Machine-learning estimates, not calculations

When P42/mnm IrO2(101) on P63/mmc PtSb(10-10) is calculated with ML-estimated r2SCAN+rVV10, the W_sep is 1.2 J m-2. When Cs (100)/CuAu (101) is calculated with ML-estimated r2SCAN+rVV10, the W_sep is 0.9 J m-2. When Fm-3m AcH2(110) on Fm-3m Na2S(111) is calculated with ML-estimated r2SCAN+rVV10 (remark: this method failed a lab check: work of separation), the W_sep is 0.7 J m-2. We ran ML-estimated r2SCAN+rVV10 on 4H SiC (0001)B/cubic ZrO2 (111) and found that its W_sep is 2.5 J m-2. When Nb3Al2C (100)/CaMoO4 (112) is calculated with ML-estimated r2SCAN+rVV10 (remark: this method failed a lab check: work of separation), the W_sep is 1.8 J m-2. We ran ML-estimated r2SCAN+rVV10 on YbPd (110)/Cu3TaSe4 (110) (remark: this method failed a lab check: work of separation) and found that its W_sep is 1.6 J m-2. We ran ML-estimated r2SCAN+rVV10 on Pm-3m TmAu(111) on Fddd SrN6(113) (remark: this method failed a lab check: work of separation) and found that its W_sep is 1.3 J m-2. We ran ML-estimated r2SCAN+rVV10 on Au (110)/Nb5Se4 (110) and found that its W_sep is 1.4 J m-2. We ran ML-estimated r2SCAN+rVV10 on TaP (001)/RhSi (111) and found that its W_sep is 4.8 J m-2. When V3Sn (100)/BaNiF6 (10-10) is calculated with ML-estimated r2SCAN+rVV10 (remark: this method failed a lab check: work of separation), the W_sep is 3.2 J m-2. When TiRu (110)/Cu3Al (100) is calculated with ML-estimated r2SCAN+rVV10, the W_sep is 4 J m-2. When Fd-3m C(110) on I-42m Cu2CdSiTe4(110) is calculated with ML-estimated r2SCAN+rVV10, the W_sep is 1.7 J m-2. When Ba3SnO (100)/Ru5Si3 (110) is calculated with ML-estimated r2SCAN+rVV10, the W_sep is 2.2 J m-2. When Ag2SO4 (001)/Rb2HgO2 (001) is calculated with ML-estimated r2SCAN+rVV10, the W_sep is 0.4 J m-2. We ran ML-estimated r2SCAN+rVV10 on ThN (111)/AgScO2 (0001) (remark: this method failed a lab check: work of separation) and found that its W_sep is 2.3 J m-2. We ran ML-estimated r2SCAN+rVV10 on TiAlN2 (001) [rock salt (100)]/Pd4S (110) and found that its W_sep is 3.2 J m-2.